intermetallic Hf₃Al₃CoRu (No. 164) by ML-r2SCAN -> shear modulus 83 GPa
SrCrReO6 (P312) by ML-r2SCAN -> estimated energy gap 1.1 eV
ruthenium germanide RuGe (No. 63), (010) surface by ML-r2SCAN -> workfunction 4.7 eV
AgSmSe2 (R-3m), Sm on Ag's site, in the growth that favours it most by ML-r2SCAN+rVV10 with HSE06 band edges (remark: further charges may be stable) -> defect formation enthalpy with the Fermi energy at midgap 1.7 eV